We used a machine-learned model to estimate what the named method would give for every value below; these are not calculations or measurements. Some random noise has been added.

Evaluating the separation energy per unit area (after relaxation, impurity kept on the side that minimizes the energy) for a film of Ga(010) on CoSi(001) (FeSi structure) with S at a dose of 1.0e15 cm^-2 at the interface (remark: this method has passed no lab check, and failed one on pairs that react) with surrogate r2SCAN+rVV10 gives about 1.3 J/m².
The table lists the surrogate r2SCAN work of separation for Pb(111) on Al-ended Ti2AlC(0001) (211 MAX structure) with an amount of C equivalent to 0.71 ML trapped beneath the film (remark: not checked against measurements) as about 0.3 J/m².
With surrogate r2SCAN+rVV10, the relaxed separation work for Pd(001) in contact with O-ended delafossite-type PtCoO2(0001) across an interface containing 12.2 atoms/nm² of N (remark: this method has passed no lab check, and failed one on pairs that react) is 0.5 J/m2.
The short answer is that the surrogate r2SCAN relaxed separation work for Ag(111)/W2C(111) (ζ-Fe2N structure) with an amount of F equivalent to 1/2 ML between film and substrate (remark: not checked against measurements) is 0.5 J/m².
The surrogate r2SCAN+rVV10 result for the relaxed work of adhesion of the Bi(0001)/MoO2(-101) (tugarinovite structure) boundary decorated with Cl at 0.62 monolayer coverage (remark: this method has passed no lab check, and failed one on pairs that react) is 0.5 J/m².
Using surrogate r2SCAN+rVV10, we find that the relaxed work of adhesion for the TiN(001)/Ti-ended aluminium diboride-type TiB2(0001) junction incorporating 4.2 atoms of O per square nanometre (remark: this method has passed no lab check, and failed one on pairs that react) is 1.6 J/m².
For the relaxed separation work (lower of the values for leaving the impurity on the film or on the substrate) for the interface between Pd(001) and VB(101) (CrB structure) containing an amount of H equivalent to 1/3 ML (remark: this method has passed no lab check, and failed one on pairs that react), the surrogate r2SCAN+rVV10 value is about 3.8 J/m².
Surrogate r2SCAN+rVV10 predicts the film-substrate work of separation (including relaxation, with the impurity remaining on the surface where it is more stable) for an overlayer of TiN(001) on α-MoB-type WB(112) with Si at a coverage of 0.22 ML at the buried interface (remark: this method has passed no lab check, and failed one on pairs that react) to be 1.0 J/m².
